Values estimated by a neural network (not first-principles results)

Q: What does ML-r²SCAN+rVV10 with HSE06 band edges give for Tl(0001) on ZnAl2O4(001) (spinel structure)?
A: The electron barrier is 2.06 eV.

Q: What does ML-r²SCAN+rVV10 with HSE06 band edges give for a S_Cl center in monoclinic NbSeCl3 in P2/c (defect formation energy minimized over growth conditions) (remark: further charges may be stable)?
A: The formation energy with Fermi level in mid gap is 0.76 eV.

Q: What does ML-r2SCAN give for aluminum containing dissolved oxygen at 500 kelvin?
A: The free energy of segregation to grain boundaries is -0.34 eV.

Task: estimate the ML-r2SCAN result for trigonal CsNiCu5TeGe2 in P3m1.
Answer: bulk modulus 53 GPa

Task: estimate the ML-r2SCAN result for the (211) orthorhombic BiScO3 surface in Pnma.
Answer: ionization energy 5.66 eV

Task: estimate the ML-r2SCAN result for a Ru2P contact on GaN(0001).
Answer: interface energy 1.72 J/m²

Q: What does ML-r2SCAN give for monoclinic Cd2Si3Se7S in Cm (remark: without LO-TO splitting)?
A: The highest zone-center phonon is 528 cm⁻¹.

Task: estimate the ML-r²SCAN+rVV10 result for orthorhombic CIn7 in Fmmm.
Answer: predicted band gap 0.00 eV

Q: What does ML-r2SCAN give for tetragonal YCu18Ag6Rh2 in P4/nmm?
A: The formation energy is -0.01 eV per atom.

Q: What does ML-r²SCAN+rVV10 give for the (10-11) trigonal SnGe2O6 surface in P-31m?
A: The ionization energy is 7.87 eV.

Task: estimate the ML-PBEsol result for monoclinic TaSe3 in P2_1/m.
Answer: phonon-limited resistivity at 300 K 106 μΩ cm

Q: What does ML-r²SCAN+rVV10 give for ZrS(001) on Al(111) (remark: this method failed a lab check)?
A: The work of separation is 0.86 J/m².

Q: What does ML-r²SCAN, quasi-harmonic to first order give for MgTi3N4 in P-3m1?
A: The mean linear thermal expansion at 300 K by r2SCAN is 8.3 10⁻⁶/K.

Task: estimate the ML model of a learned potential result for amorphous Ga38Sb24Si10Te22Se6.
Answer: density 5.12 g/cm³

Q: What does ML-r2SCAN give for amorphous SiO2/HfO2 with a mixed-oxide dipole layer (50% V, 50% Ge) (remark: a learned potential made the glass; this method failed a lab check; the HfO2 is largely crystalline)?
A: The threshold shift is -0.169 V.

Task: estimate the ML-r²SCAN with HSE06's shift result for amorphous Ga0.64Te0.23Sb0.13 (remark: a learned potential made the glass; this method failed a lab check).
Answer: predicted Tauc gap 0.54 eV